Estimated by a model fitted to DFT

{"formula": "β-Mn-type Mo₃Al₂C(100) grown on tetragonal HfH₂(112)", "xc": "estimated r²SCAN+rVV10", "W_sep [J/m2]": 3.35}
{"formula": "orthorhombic SrRuO₃(010) grown on tetragonal YSi₂(001)", "xc": "estimated r²SCAN+rVV10", "W_sep [J/m2]": 3.16}